Predictions of a model fitted to DFT for materials that may not exist (not first-principles results)

Within ML-HSE06+SOC, an InₓGa₁₋ₓP (x = 0.5)/Si heterostructure, pseudomorphic on Si(110) (remark: this method failed a lab check) is found to have a CBO (Si relative to In₀.₅Ga₀.₅P) of -0.21 eV.